B on C's site in C (space group Fd-3m) was studied in ML-r²SCAN with HSE06 band edges (remark: further charges may be stable), where its charge-state transition level (-1/0) referenced to the VBM equals 0.6 eV. Te on P's site in Ga3AlP4 (space group I-42m) was studied in ML-HSE06 (remark: further charges may be stable), where its charge-state transition level (-1/0) referenced to the VBM equals 2.4 eV. The point defect Zn(O) in cubic OSe4SnSr3 (space group #205) was studied in ML-r²SCAN with HSE06 band edges (remark: further charges may be stable), where its charge-state transition level (-1/0) referenced to the VBM equals 2.2 eV. The point defect Y(i) in triclinic O11Si4Y2 (space group #2) was studied in ML-r²SCAN+rVV10 with HSE06 band edges (remark: further charges may be stable), where its charge-state transition level (-1/0) referenced to the VBM equals 6.0 eV. Within ML-r²SCAN with HSE06 band edges, the point defect Zn(Be) in monoclinic Be2MgS3 (space group #9) (remark: further charges may be stable) is found to have a charge-state transition level (-1/0) referenced to the VBM of 4.3 eV. C on N's site in Sr5Th2N6 (space group C2/c) was studied in ML-r²SCAN with HSE06 band edges (remark: further charges may be stable), where its charge-state transition level (-1/0) referenced to the VBM equals 1.1 eV. Within ML-DD-RSH-CAM, S vacancy in La3FeGaS7 (space group P63) (remark: further charges may be stable) is found to have a charge-state transition level (-1/0) referenced to the VBM of 2.7 eV. Within ML-DD-RSH-CAM, interstitial H in Ca2Mo3O8 (space group P63mc) (remark: further charges may be stable) is found to have a charge-state transition level (-1/0) referenced to the VBM of 3.2 eV. The point defect Zn(Ga) in cubic gallium arsenide (space group #216) was studied in ML-r²SCAN+rVV10 with HSE06 band edges (remark: further charges may be stable), where its charge-state transition level (-1/0) referenced to the VBM equals 0.0 eV. Se on I's site in CsI3 (space group Pnma) was studied in ML-r²SCAN+rVV10 with HSE06 band edges (remark: further charges may be stable), where its charge-state transition level (-1/0) referenced to the VBM equals 1.3 eV. The point defect v(N) in hexagonal gallium nitride (space group #186) was studied in ML-r²SCAN (remark: further charges may be stable), where its charge-state transition level (-1/0) referenced to the VBM equals 3.1 eV. Within ML-HSE06, interstitial Cu in Ge2TeSe (space group R3m) (remark: further charges may be stable) is found to have a charge-state transition level (-1/0) referenced to the VBM of 0.2 eV. K on Ba's site in BaZn2(PO4)2 (space group P21/c) was studied in ML-HSE06 (remark: further charges may be stable), where its charge-state transition level (-1/0) referenced to the VBM equals 0.6 eV. Within ML-r²SCAN with HSE06 band edges, the point defect v(W) in rhombohedral tricalcium tungstate (space group #148) (remark: further charges may be stable) is found to have a charge-state transition level (-1/0) referenced to the VBM of 2.2 eV. Within ML-DD-RSH-CAM, the point defect Se(Ni) in monoclinic NiP2Se6 (space group #5) (remark: further charges may be stable) is found to have a charge-state transition level (-1/0) referenced to the VBM of 0.8 eV. Interstitial N in Ta3N5 (space group Ibca) was studied in ML-HSE06 (remark: further charges may be stable), where its charge-state transition level (-1/0) referenced to the VBM equals 1.5 eV. Within ML-DD-RSH-CAM, the point defect v(N) in tetragonal Co2GeN4Zn (space group #121) (remark: further charges may be stable) is found to have a charge-state transition level (-1/0) referenced to the VBM of 1.9 eV. The point defect C(Te) in tetragonal AlCuTe4Zn2 (space group #121) was studied in ML-r²SCAN+rVV10 with HSE06 band edges (remark: further charges may be stable), where its charge-state transition level (-1/0) referenced to the VBM equals 0.2 eV. The point defect Mg(Tb) in orthorhombic Ag2ErSe4Tb (space group #35) was studied in ML-DD-RSH-CAM (remark: further charges may be stable; 4f levels left out), where its charge-state transition level (-1/0) referenced to the VBM equals 0.0 eV. Within ML-HSE06, the point defect Sb(Te) in monoclinic silver tellurite (space group #14) (remark: further charges may be stable) is found to have a charge-state transition level (-1/0) referenced to the VBM of 0.7 eV. Within ML-r²SCAN+rVV10 with HSE06 band edges, the point defect Li(Hg) in orthorhombic ordered Hg0.25Zn0.75Te (space group #31) (remark: further charges may be stable) is found to have a charge-state transition level (-1/0) referenced to the VBM of 0.0 eV. Interstitial Ta in Cu3TaS4 (space group P-43m) was studied in ML-r²SCAN with HSE06 band edges (remark: further charges may be stable), where its charge-state transition level (-1/0) referenced to the VBM equals 2.4 eV. Within ML-r²SCAN with HSE06 band edges, the point defect Ni(Li) in rhombohedral Li7O6Ta (space group #146) (remark: further charges may be stable) is found to have a charge-state transition level (-1/0) referenced to the VBM of 4.7 eV. The point defect N(O) in monoclinic barium disilicate (space group #15) was studied in ML-r²SCAN with HSE06 band edges (remark: further charges may be stable), where its charge-state transition level (-1/0) referenced to the VBM equals 2.7 eV.